Neural-network predictions for possibly hypothetical materials (not calculations):

We ran ML-r²SCAN on Li dissolved in Cu at 400 K and found that its Gibbs energy of GB segregation is -0.28 eV.
When Tc dissolved in Mo at 600 K is calculated with ML-r²SCAN, the Gibbs energy of GB segregation is -0.37 eV.
When Au dissolved in Cu at 500 K is calculated with ML-r²SCAN, the Gibbs energy of GB segregation is -0.33 eV.
When I dissolved in Cu at 450 K is calculated with ML-r²SCAN, the Gibbs energy of GB segregation is -1.31 eV.
When Tc dissolved in Au at 850 K is calculated with ML-r²SCAN, the Gibbs energy of GB segregation is -0.10 eV.
We ran ML-r²SCAN on Pt dissolved in W at 500 K and found that its Gibbs energy of GB segregation is -1.76 eV.
When N dissolved in Al at 600 K is calculated with ML-r²SCAN, the Gibbs energy of GB segregation is -0.35 eV.
When Li in Pd at 500 K is calculated with ML-r²SCAN, the Gibbs energy of GB segregation is -0.03 eV.
We ran ML-r²SCAN on S dissolved in Al at 550 K and found that its Gibbs energy of GB segregation is -1.06 eV.
When Rh dissolved in Ni at 900 K is calculated with ML-r²SCAN, the Gibbs energy of GB segregation is -0.24 eV.
We ran ML-r²SCAN on N dissolved in Pd at 850 K and found that its Gibbs energy of GB segregation is -0.32 eV.
We ran ML-r²SCAN on S dissolved in Pt at 550 K and found that its Gibbs energy of GB segregation is -1.23 eV.
When Mg dissolved in Ta at 700 K is calculated with ML-r²SCAN, the Gibbs energy of GB segregation is -0.64 eV.
We ran ML-r²SCAN on Ru solute in hcp Co at 900 K and found that its Gibbs energy of GB segregation is -0.20 eV.
When H dissolved in Ru at 600 K is calculated with ML-r²SCAN, the Gibbs energy of GB segregation is -0.50 eV.
We ran ML-r²SCAN on Te dissolved in Cu at 550 K and found that its Gibbs energy of GB segregation is -0.95 eV.
When Pb dissolved in Rh at 400 K is calculated with ML-r²SCAN, the Gibbs energy of GB segregation is -0.91 eV.
We ran ML-r²SCAN on Cd dissolved in W at 800 K and found that its Gibbs energy of GB segregation is -1.42 eV.
We ran ML-r²SCAN on Te dissolved in Pt at 400 K and found that its Gibbs energy of GB segregation is -0.81 eV.
When Zn dissolved in Au at 550 K is calculated with ML-r²SCAN, the Gibbs energy of GB segregation is -0.18 eV.
When H in Al at 650 K is calculated with ML-r²SCAN, the Gibbs energy of GB segregation is -0.19 eV.
When Tc dissolved in Co at 500 K is calculated with ML-r²SCAN, the Gibbs energy of GB segregation is -0.24 eV.
When F in Co at 600 K is calculated with ML-r²SCAN, the Gibbs energy of GB segregation is -1.29 eV.
We ran ML-r²SCAN on H in Ag at 500 K and found that its Gibbs energy of GB segregation is 0.00 eV.
We ran ML-r²SCAN on Te dissolved in Ru at 500 K and found that its Gibbs energy of GB segregation is -1.03 eV.
When C in Ni at 400 K is calculated with ML-r²SCAN, the Gibbs energy of GB segregation is -0.82 eV.
When Mn dissolved in Ni at 550 K is calculated with ML-r²SCAN, the Gibbs energy of GB segregation is -0.21 eV.
When Ta dissolved in Al at 550 K is calculated with ML-r²SCAN, the Gibbs energy of GB segregation is -0.32 eV.
We ran ML-r²SCAN on P dissolved in Al at 750 K and found that its Gibbs energy of GB segregation is -0.57 eV.
When Tl in Cu at 500 K is calculated with ML-r²SCAN, the Gibbs energy of GB segregation is -0.75 eV.
When N dissolved in Al at 750 K is calculated with ML-r²SCAN, the Gibbs energy of GB segregation is -0.33 eV.
We ran ML-r²SCAN on K in Au at 550 K and found that its Gibbs energy of GB segregation is -0.98 eV.